# Estimates from a network trained on simulations

amorphous Mo84Zr9P7 oxide
functional: ML-r2SCAN with HSE06's shift
remark: a learned potential made the glass; this method failed a lab check
estimated optical band gap (Tauc): 3.94 eV

KBi(CO3)F2 (Fddd)
functional: ML-DFT-r2SCAN
CBM effective mass: 1.05 mₑ

KVB2O6 (Cmc2_1)
functional: ML-DFT-r2SCAN
formation energy per atom: -2.53 eV atom⁻¹

Rb2CS3(1 1 -1) slab (C2/c), from the bulk band edges
functional: ML-r2SCAN+rVV10
IP: 4.52 eV

InSb(110) (F-43m)/Sm2O3(100) (Pnma) heterointerface
functional: ML-r2SCAN+rVV10 with HSE06 band edges
remark: 4f levels left out
hole barrier from the film into the substrate: 2.73 eV

K3As6P (P4_1), phosphorus vacancy, under the most favorable growth conditions for the defect
functional: ML-r2SCAN+rVV10 with HSE06 band edges
remark: further charges may be stable
defect formation energy at mid-gap: 1.50 eV

As2Fe4GaSi (P4/mmm)
functional: ML-DFT-r2SCAN
incompressibility: 121 GPa

In0.875Ga0.125As/AlAs0.5Sb0.5 heterojunction grown on In0.75Al0.25As(001)
functional: ML-HSE06 + SOC
remark: this method failed a lab check
electron barrier from the first layer into the second layer: 1.06 eV